Surrogate-model predictions for possibly hypothetical materials.

With ML-HSE06+SOC, we obtain for the In0.125Al0.375Ga0.5N/AlxGa1−xN (x = 0.9375) heterojunction on AlN(0001) (remark: this method failed a lab check) a band offset VBM(In0.125Al0.375Ga0.5N) − VBM(Al0.9375Ga0.0625N) of 0.78 eV.
Calculations on a Te antisite on the Ge site in Bi2Ge2Te5 (P-3m1) with ML-r²SCAN with HSE06 band edges (remark: further charges may be stable) yield a (+/0) level relative to the valence band maximum of 0.43 eV.
Calculations on a neutral Ag-site vacancy in Ag2ZnSnTe2Se2 (Fmm2) (in the silver-rich limit) with ML-r²SCAN+rVV10 yield a defect formation energy of 0.18 eV.
Calculations on a-ZnGeTe (atomic ratio Zn:Ge:Te = 35:30:35) with ML-r²SCAN+rVV10 (remark: a learned potential made the glass) yield a modulus of elasticity in tension of 46.0 GPa.